compound & method & remark & Young's modulus of elasticity [GPa] \\
\hline
Si₀.₆₆Zr₀.₂₁Y₀.₁₃O₁.₀₇N₀.₅₇₆ glass & ML-r2SCAN+rVV10 & a learned potential made the glass & 124 \\
Co₄₃Fe₁₃B₃₆P₈ glass & ML-r2SCAN & a learned potential made the glass; the modulus is about 15% above a fully relaxed glass's & 210 \\
Ge₁₉Si₁₃As₂₄Se₄₄ glass & ML-r2SCAN+rVV10 & a learned potential made the glass & 22.7 \\
Se₈₆H₁₄ glass (density 2.171 g/cm³) & ML-r2SCAN+rVV10 & a learned potential made the glass & 18.2 \\
66SiO₂·22BaO·12CaO glass & ML-r2SCAN+rVV10 & a learned potential made the glass & 58 \\
amorphous Ta94W6 oxide & ML-r2SCAN+rVV10 & a learned potential made the glass & 87 \\
amorphous Ni45Co40Hf8Fe7 & ML-r2SCAN & a learned potential made the glass; the modulus is about 15% above a fully relaxed glass's & 142 \\
La₄₅N₆H₄₉ glass (density 2.264 g/cm³) & ML-r2SCAN+rVV10 & a learned potential made the glass & 63 \\